Estimated by a model fitted to DFT

[estimated HSE] rutile TiO2, interstitial Ba diffusion, doubly positive: migration barrier = 1.6 eV
[surrogate r²SCAN] AlN [P63mc], C migration by the interstitial mechanism, wurtzite, charge 0: migration barrier = 1.72 eV
[ML-predicted r²SCAN] diamond-cubic Ge, Mn–vacancy pair moving on the Ge sublattice, doubly negative: migration barrier = 0.94 eV
[estimated HSE] sapphire (Al2O3), Li–Zr complex (Li_Al–Zr_Al) (remark: shallow levels aren't counted): transition level ε(+/0) measured down from the CBM = 7.26 eV
[ML-estimated HSE] baddeleyite-type HfO2, Mn–vacancy complex (Mn_Hf–V_O): association energy for neutral pair from neutral constituents (energy cost of separating the pair) = 4.77 eV
[surrogate HSE] bixbyite In2O3, Ca–Mn complex (Ca_In–Mn_i) (remark: shallow levels aren't counted): transition level ε(2+/+) measured from the VBM = 1.78 eV
[ML-predicted HSE] MgO [Fm-3m, no. 225], Be–Nb complex (Be_Mg–Nb_Mg): association energy for neutral pair from neutral constituents (energy cost of separating the pair) = 0.48 eV
[estimated HSE] cubic Y2O3 [Ia-3], Mn on Y's site next to interstitial N: association energy for n-type limit, E_F = E_c (energy cost of separating the pair) = -0.81 eV
[ML-HSE] ordered Hf0.5Zr0.5O2 [Pc, no. 7], Mg–vacancy complex (Mg_Hf–V_Hf), compositionally ordered alloy (remark: shallow levels aren't counted): transition level ε(2-/3-) measured from the VBM = 2.03 eV
[ML-estimated HSE] 4H-SiC, Li–P complex (Li_C–P_C): association energy for neutral pair from neutral constituents (energy cost of separating the pair) = 2.47 eV
[estimated HSE] rhombohedral LaAlO3, interstitial Fe diffusion, singly positive: migration barrier = 1.79 eV
[ML-predicted HSE] Ga2O3 [C2/m], Sn migration by the interstitial mechanism, β-phase, charge 0: migration barrier = 0.62 eV
[ML-predicted HSE] alpha-quartz SiO2, Be–Be complex (Be_Si–Be_Si) (remark: shallow levels aren't counted): transition level ε(3-/4-) measured from the VBM = 4.87 eV
[ML-HSE] hexagonal GaN, Sr–vacancy complex (Sr_Ga–V_Ga) (remark: shallow levels aren't counted): transition level ε(0/-) measured down from the CBM = 1.62 eV
[ML-r²SCAN] ZrO2 [P21/c], C migration by the interstitial mechanism, monoclinic, charge +2: migration barrier = 1.23 eV
[surrogate r²SCAN] β-Si3N4, interstitial Sb diffusion, net charge 0: migration barrier = 0.18 eV